Estimates, from a fitted model

We study F, whose ML-estimated elastic constant C12 is 3.7 gigapascals.
Room-temperature ML-estimated fundamental band gap of Pr0.9Tb0.1H3O3 (P63/m): 4.96 eV
In addition, the ML-estimated fundamental gap of NbNaTe2O9 is 3.8 eV.
Example 2.3. Cu2Rb4Te7 has an ML-estimated bandgap of 0.85 electron volts.
Ga10Zr11    ML-estimated T_m    1861 K
Nominal ML-estimated second-order elastic constant C44 of Mg3Al2Ge3O12: 90 GPa
Al8Cr4Y has a room-temperature ML-estimated Debye temperature of 514 K.
CrY2Tb2SrO10    ML-estimated relative permittivity    15.8
"NiSbTe (P2_1/c, #14)","ML-estimated Debye temperature θ_D","266 kelvins"
IIRC the ML-estimated refractive index of NBr is around 2.0.
Using GdCs3Cl6? Its ML-estimated band gap is 5.8 eV.
Students should remember that RbSiAsS5 has an ML-estimated band gap of 2.63 eV.
As a reference point, LiAlSiSe4 has an ML-estimated bandgap of 3.5 electron volts.
Cu3Zr2NaO6: ML-estimated bandgap = 4.3 electronvolts
Likewise, GaN0.88As0.12 possesses an ML-estimated static dielectric constant of 10.3.
As discussed, the ML-estimated band gap of Pr(InO2)3 is 3.03 electron volts.